Estimates for ideal, clean interfaces

Calculations on the Mo5Si3(101)/V5Si3(101) interface with surrogate r2SCAN+rVV10 yield a work of separation of 5.4 J/m².